Machine-learning estimates, not calculations

Task: estimate the ML-r2SCAN+rVV10 result for fcc Pd(100) grown on tetragonal NbP(101).
Answer: W_sep 4.09 J m⁻²

Task: estimate the ML-r2SCAN+rVV10 result for tetragonal ZrAl3(001) grown on cubic RbAu(100) (remark: this method failed a lab check: work of separation).
Answer: W_sep 1.72 J m⁻²

Task: estimate the ML-r2SCAN+rVV10 result for Im-3m Ta(110) on P-43n Ag3PO4(100) (remark: this method failed a lab check: work of separation).
Answer: W_sep 3.6 J m⁻²

Task: estimate the ML-r2SCAN+rVV10 result for Fm-3m NaI(100) on Fm-3m Xe(100).
Answer: W_sep 0.14 J m⁻²

Task: estimate the ML-r2SCAN+rVV10 result for tetragonal TiH2(112) grown on tetragonal PdHg(111).
Answer: W_sep 2.5 J m⁻²

Q: What does ML-r2SCAN+rVV10 give for rhombohedral Bi(01-12) grown on fcc Pb(100)?
A: The W_sep is 0.77 J m⁻².

Q: What does ML-r2SCAN+rVV10 give for cubic RuAl(110) grown on δ-Ni2Si(001)?
A: The W_sep is 4.2 J m⁻².

Task: estimate the ML-r2SCAN+rVV10 result for tetragonal Sn(110) grown on cubic NbRuSb(110) (remark: this method failed a lab check: work of separation).
Answer: W_sep 2.18 J m⁻²

Task: estimate the ML-r2SCAN+rVV10 result for orthorhombic CsS(101) grown on M'-GdTaO4(001).
Answer: W_sep 0.31 J m⁻²

Task: estimate the ML-r2SCAN+rVV10 result for the VN(110) (rock salt structure)–CuZn(110) interface (remark: this method has passed no lab check, and failed one on pairs that react).
Answer: W_sep 2.73 J m⁻²

Task: estimate the ML-r2SCAN+rVV10 result for tetragonal BaAl2Te4(100) grown on PbFCl-type BaHCl(101).
Answer: W_sep 0.32 J m⁻²

Q: What does ML-r2SCAN+rVV10 give for trigonal TiTe2(0001) grown on cubic ZnSe2(100) (remark: this method failed a lab check: work of separation)?
A: The W_sep is 0.28 J m⁻².

Task: estimate the ML-r2SCAN+rVV10 result for orthorhombic Ru5Si3(100) grown on hexagonal Cd(0001).
Answer: W_sep 2.38 J m⁻²

Q: What does ML-r2SCAN+rVV10 give for P63/mmc Mo2GaC(0001) on P-3m1 MgAl2C2(0001) (remark: this method failed a lab check: work of separation)?
A: The W_sep is 2.94 J m⁻².

Q: What does ML-r2SCAN+rVV10 give for α-Ta(100) grown on tetragonal Pd4S(110)?
A: The W_sep is 5.21 J m⁻².

Q: What does ML-r2SCAN+rVV10 give for orthorhombic TiGe2(111) grown on orthorhombic Ru2Si(100)?
A: The W_sep is 3.85 J m⁻².

Task: estimate the ML-r2SCAN+rVV10 result for FeB-type ZrGe(001) grown on tetragonal NbAs(001).
Answer: W_sep 3.55 J m⁻²

Q: What does ML-r2SCAN+rVV10 give for Pnma Nb2C(201) on Fm-3m PbSe(100) (remark: this method failed a lab check: work of separation)?
A: The W_sep is 2.34 J m⁻².

Task: estimate the ML-r2SCAN+rVV10 result for Pm-3m NiAl(110) on C2/c CaGa4O7(110) (remark: this method failed a lab check: work of separation).
Answer: W_sep 1.97 J m⁻²

Task: estimate the ML-r2SCAN+rVV10 result for the ZrSi2(001) (C49 structure)–Sr(111) interface (remark: this method has passed no lab check, and failed one on pairs that react).
Answer: W_sep 1.55 J m⁻²

Q: What does ML-r2SCAN+rVV10 give for cubic LaCd(110) grown on orthorhombic Pd3Te2(010)?
A: The W_sep is 2.4 J m⁻².

Task: estimate the ML-r2SCAN+rVV10 result for hexagonal PtSn(10-11) grown on trigonal SnSe2(0001) (remark: this method failed a lab check: work of separation).
Answer: W_sep 1.09 J m⁻²

Task: estimate the ML-r2SCAN+rVV10 result for rhombohedral In6WO12(0001) grown on hexagonal GaS(0001).
Answer: W_sep 0.34 J m⁻²

Task: estimate the ML-r2SCAN+rVV10 result for P63/mmc Dy(10-11) on Fm-3m LaH2(111).
Answer: W_sep 1.57 J m⁻²